Properties predicted by machine learning for possibly hypothetical materials (not first-principles results).

1. Li2NiSi (P63/mmc), Ni and Si on each other's sites, charge: 0: ML-DFT-r2SCAN formation energy of a close antisite pair 1.54 eV
2. Fe$_{54}$Co$_{17}$B$_{13}$P$_{16}$ glass: ML-DFT-r2SCAN (remark: a learned potential made the glass; the modulus is about 15% above a fully relaxed glass's) modulus of elasticity 163 GPa
3. Au$_2$Ni$_4$GaSn (R$\bar{3}$m, no. 166): ML-DFT-r2SCAN ħω_p 5.76 eV
4. HfLa$_{15}$Te$_{16}$ (Im$\bar{3}$m, no. 229): ML-r2SCAN+rVV10 shear modulus 26.7 GPa
5. C$_{20}$H$_{13}$IO$_2$S (P$\bar{1}$, no. 2): ML-DFT-HSE06 predicted E$_{gap}$ 3.25 eV
6. amorphous lanthanum silicon yttrium oxynitride (Si/(La+Si+Y) = 0.44, Y/(La+Si+Y) = 0.04, N/(N+O) = 0.27): ML-DFT-r2SCAN (remark: a learned potential made the glass) predicted E$_{gap}$ (incl. tail states) 3.22 eV
7. KTmW2O8 (C2/c): ML-r2SCAN+U, with HSE06's ε∞ static relative permittivity 12.9
8. (211)-oriented CaV$_2$Al$_{20}$ surface (Fd$\bar{3}$m, no. 227): ML-DFT-r2SCAN γ$_{surf}$ 1.22 J/m2
9. Hf$_2$NiSi$_2$ (I4$_1$/amd, no. 141): ML-DFT-HSE06 predicted E$_{gap}$ 0.00 eV
10. TaPd$_3$–CdSe(0001) interface: ML-DFT-r2SCAN interfacial energy 0.79 J/m2
11. Cs$_3$In$_4$HgSb$_4$ (P4/mmm, no. 123), indium diffusing interstitially, path: the easiest: ML-r2SCAN+rVV10 on a learned potential's paths migration energy 0.40 eV
12. junction between Pb$_{0.5}$Sr$_{0.5}$TiO$_3$ and Sr$_{0.5}$Ba$_{0.5}$TiO$_3$, strained to SrZr$_{0.25}$Ti$_{0.75}$O$_3$ (001): an ML model of a dielectric-dependent hybrid + SOC (remark: this method failed a lab check) valence band offset (Sr$_{0.5}$Pb$_{0.5}$TiO$_3$ relative to Ba$_{0.5}$Sr$_{0.5}$TiO$_3$) 0.72 eV
13. TcHN$_2$ (R3m, no. 160): ML-DFT-HSE06 predicted E$_{gap}$ 1.43 eV
14. amorphous 27.5Y$_2$O$_3$·25.2Ta$_2$O$_5$·47.3SiO$_2$: ML-DFT-HSE06 (remark: a learned potential made the glass) predicted E$_{gap}$ (incl. tail states) 5.12 eV
15. Y3MoO6 (R-3), (11-20) surface: ML-DFT-r2SCAN γ$_{surf}$ 1.46 J/m2
16. Tl2CrO4 (Pnma): ML-r2SCAN+U incompressibility 27.2 GPa
17. Ag$_2$PbMnCl$_6$ (R3, no. 146): ML-DFT-HSE06 predicted E$_{gap}$ 4.04 eV
18. junction between PbZrO$_3$ and Ba$_{0.5}$Pb$_{0.5}$Sn$_{0.5}$Ti$_{0.5}$O$_3$, strained to LaInO$_3$ (001): an ML model of a dielectric-dependent hybrid + SOC (remark: this method failed a lab check) valence band offset (PbZrO$_3$ relative to Ba$_{0.5}$Pb$_{0.5}$Sn$_{0.5}$Ti$_{0.5}$O$_3$) 0.53 eV
19. SrZrO3/Ba0.5Sr0.5Zr0.25Hf0.75O3 on BaTiO3(001): an ML model of a dielectric-dependent hybrid + SOC (remark: this method failed a lab check) valence band offset (SrZrO$_3$ relative to Ba$_{0.5}$Sr$_{0.5}$Zr$_{0.25}$Hf$_{0.75}$O$_3$) 0.00 eV
20. tetragonal Cu$_2$CdSnS$_4$(001)/tetragonal Pb$_2$ZrTiO$_6$(110) [perovskite (100)]: ML-r2SCAN+rVV10 (remark: this method failed a lab check) separation work 0.85 J/m2
21. WFeIr$_2$ (I4/mmm, no. 139), tungsten–iridium anti-site defect pair, charge: 0: ML-DFT-r2SCAN formation energy of a close antisite pair 1.16 eV
22. (10$\bar{1}$0)-oriented Rb$_4$Mo$_{14}$N$_{21}$ surface (P$\bar{6}$, no. 174): ML-DFT-r2SCAN work function Φ 3.01 eV
23. ordered Bi$_2$Te$_{2.5}$S$_{0.5}$ (Cm, no. 8): ML-DFT-HSE06 predicted E$_{gap}$ 0.72 eV
24. Co(0001)–OsB$_2$(210) interface: ML-r2SCAN+rVV10 (remark: this method failed a lab check) ideal work of separation (W$_{sep}$) 3.75 J/m2